Note: every value here is a machine-learned estimate of the named method's result; none was calculated or measured. Some random noise has been added.

Method: estimated HSE06; property: binding energy (energy released when two neutral defects form a neutral pair); structure: a complex of one Si atom in place of a host O atom and interstitial Ti at nearest-neighbour separation in GeO2 (P3121); value: about 2.0 eV.
The predicted pair stabilization energy (energy saved by combining two neutral defects into a neutral complex) for the Si-on-S substitution directly beside the Ti_i defect in ZnS (F-43m), using estimated HSE06, is 5.1 eV.
Question: For a defect pair in monolayer WSe2 with one B atom in place of a host W atom next to an added B atom on top of the layer (remark: all defects neutral), what is the defect-pair binding energy in estimated HSE06? Answer: 4.0 eV.
Next is Si on the C sublattice next to the Co interstitial in diamond, where estimated HSE06 puts the neutral binding energy (referenced to the two isolated neutral defects, positive if pairing is favoured) at about 1.15 eV.
